Estimates for ideal, clean interfaces

orthorhombic CuTe(001)/rhombohedral ScAlCO(01-12) interface by estimated r2SCAN+rVV10 (remark: this method failed a lab check: work of separation) -> work of separation W_sep 0.5 J m-2
cubic Ir(100)/orthorhombic CuSe2(010) interface by estimated r2SCAN+rVV10 -> work of separation W_sep 2.76 J m-2
cubic Rh(100)/tetragonal Nb5Si3(100) interface by estimated r2SCAN+rVV10 -> work of separation W_sep 5.34 J m-2
tetragonal ZrSiSe(001)/cubic LaNi2(110) interface by estimated r2SCAN+rVV10 -> work of separation W_sep 1.43 J m-2
tetragonal Hf2Si(001)/cubic OsSi(100) interface by estimated r2SCAN+rVV10 (remark: this method failed a lab check: work of separation) -> work of separation W_sep 5.55 J m-2
cubic NbIr3(100)/orthorhombic FeB(210) interface by estimated r2SCAN+rVV10 -> work of separation W_sep 5.41 J m-2
Pm-3m LuMg(100) on I-42d ZnGeP2(100) by estimated r2SCAN+rVV10 (remark: this method failed a lab check: work of separation) -> work of separation W_sep 3.49 J m-2
Ta(110)/Ta-terminated TaB2(0001) (aluminium diboride structure) interface by estimated r2SCAN+rVV10 (remark: this method has passed no lab check, and failed one on pairs that react) -> work of separation W_sep 5.76 J m-2
orthorhombic Ca2Ge(100)/orthorhombic BeSiN2(010) interface by estimated r2SCAN+rVV10 -> work of separation W_sep 1.71 J m-2
P6/mmm NdGa2(10-12) on I4/mmm In(001) by estimated r2SCAN+rVV10 -> work of separation W_sep 1.7 J m-2
orthorhombic YGe3(001)/trigonal PdTe2(0001) interface by estimated r2SCAN+rVV10 -> work of separation W_sep 1.24 J m-2
tetragonal Ti5Se4(110)/tetragonal LiOH(001) interface by estimated r2SCAN+rVV10 (remark: this method failed a lab check: work of separation) -> work of separation W_sep 0.52 J m-2
Fm-3m Rh2P(110) on R-3c LaAlO3(11-20) by estimated r2SCAN+rVV10 (remark: this method failed a lab check: work of separation) -> work of separation W_sep 1.3 J m-2
hexagonal Ta4AlC3(0001)/orthorhombic LaAsTe(100) interface by estimated r2SCAN+rVV10 (remark: this method failed a lab check: work of separation) -> work of separation W_sep 2.26 J m-2
tetragonal BaNb7O9(001)/W(100) [Im-3m] interface by estimated r2SCAN+rVV10 -> work of separation W_sep 2.59 J m-2
cubic Sr3SnO(110)/rhombohedral RbLuSe2(10-14) interface by estimated r2SCAN+rVV10 (remark: this method failed a lab check: work of separation) -> work of separation W_sep 0.45 J m-2
cubic Ag(100)/rhombohedral Tl2O(0001) interface by estimated r2SCAN+rVV10 (remark: this method failed a lab check: work of separation) -> work of separation W_sep 0.97 J m-2
cubic FeRh(110)/cubic Ta(110) interface by estimated r2SCAN+rVV10 -> work of separation W_sep 4.46 J m-2
cubic Ac(111)/cubic TbHg(100) interface by estimated r2SCAN+rVV10 -> work of separation W_sep 2.06 J m-2
cubic BaMoO3(100)/cubic CuI(100) interface by estimated r2SCAN+rVV10 (remark: this method failed a lab check: work of separation) -> work of separation W_sep 0.78 J m-2
Fe(110)/Mo-terminated Mo3Si(110) (A15 structure) interface by estimated r2SCAN+rVV10 (remark: this method has passed no lab check, and failed one on pairs that react) -> work of separation W_sep 5.32 J m-2
Pnma PtGe(001) on P4/mmm K2PtCl4(001) by estimated r2SCAN+rVV10 (remark: this method failed a lab check: work of separation) -> work of separation W_sep 0.3 J m-2
hexagonal Zr5Al3C(0001)/hexagonal Ta2GaC(0001) interface by estimated r2SCAN+rVV10 -> work of separation W_sep 4.54 J m-2
monoclinic TaON(100)/tetragonal OsAl2(001) interface by estimated r2SCAN+rVV10 -> work of separation W_sep 2.45 J m-2
cubic Na2O(110)/cubic GaN(110) interface by estimated r2SCAN+rVV10 -> work of separation W_sep 1.51 J m-2
cubic K(100)/tetragonal Ba2Nb5O9(001) interface by estimated r2SCAN+rVV10 -> work of separation W_sep 1.04 J m-2
cubic Pt(111)/cubic LuPd(111) interface by estimated r2SCAN+rVV10 -> work of separation W_sep 4.33 J m-2
orthorhombic Sr3SiO(010)/tetragonal CaO2(001) interface by estimated r2SCAN+rVV10 -> work of separation W_sep 1.28 J m-2
orthorhombic Y3Ge4(001)/hexagonal CrSb(10-10) interface by estimated r2SCAN+rVV10 -> work of separation W_sep 1.63 J m-2
cubic RuAl(100)/cubic DyNiSb(100) interface by estimated r2SCAN+rVV10 (remark: this method failed a lab check: work of separation) -> work of separation W_sep 3.69 J m-2
P63/mmc MoS2(0001) on P-6m2 GaSe(0001) by estimated r2SCAN+rVV10 -> work of separation W_sep 0.27 J m-2
monoclinic Pd7Se2(001)/cubic LuMg(100) interface by estimated r2SCAN+rVV10 -> work of separation W_sep 4.82 J m-2